Surrogate-model predictions for materials that may not exist (not calculations):

NbNi6Cu intermetallic (P-6m2, hexagonal) by ML-r²SCAN -> plasma frequency 2.61 eV
AuCu3Mn2Ti4La2 (P-3m1, trigonal) by ML-r²SCAN -> plasma frequency 2.37 eV
Ti5Si3N (P63/mcm, hexagonal) by ML-r²SCAN -> plasma frequency 2.70 eV
Zr4CAs (C2/c, monoclinic) by ML-r²SCAN -> plasma frequency 2.46 eV
tantalum vanadium nickel germanide TaV3Ni2Ge2 (P21/m, monoclinic) by ML-r²SCAN -> plasma frequency 1.95 eV
LiAu3Sn4 intermetallic (P63mc, hexagonal) by ML-r²SCAN -> plasma frequency 4.47 eV
ZrCu9Sb5W (I4mm, tetragonal) by ML-r²SCAN -> plasma frequency 3.40 eV
Co6AuAl intermetallic (P4/mmm, tetragonal) by ML-r²SCAN -> plasma frequency 5.75 eV